Machine-learning estimates, not calculations

We ran ML-predicted r2SCAN+rVV10 on a film of Ta3S2(010) [Aem2] on SrGeO3(11-1) [C2/c] (remark: this method failed a lab check: work of separation) and found that its separation work is 0.5 J/m².
When a film of MoO2(100) [P4_2/mnm] on WC(11-20) [P-6m2] is calculated with ML-predicted r2SCAN+rVV10, the separation work is 4.1 J/m².
When the CuZn(110)/rutile-type SnO2(101) interface is calculated with ML-predicted r2SCAN+rVV10 (remark: this method failed a lab check: a work of adhesion's change between two substrates), the ideal work of separation (W_sep) is 1.8 J/m².
When a film of Hf2Si(101) [I4/mcm] on Fe2B(101) [I4/mcm] is calculated with ML-predicted r2SCAN+rVV10, the separation work is 3.9 J/m².
We ran ML-predicted r2SCAN+rVV10 on a film of OsAl2(101) [I4/mmm] on CrN(100) [Fm-3m] and found that its separation work is 2.5 J/m².
We ran ML-predicted r2SCAN+rVV10 on a film of PrMg2(111) [Fd-3m] on LiGa(110) [Fd-3m] and found that its separation work is 1.7 J/m².
When a film of RuO2(100) [P4_2/mnm] on Yb(111) [Fm-3m] is calculated with ML-predicted r2SCAN+rVV10, the separation work is 4.1 J/m².
We ran ML-predicted r2SCAN+rVV10 on a film of BaHfN2(001) [P4/nmm] on AlInAs2(112) [P-4m2] [zincblende (110)] and found that its separation work is 0.6 J/m².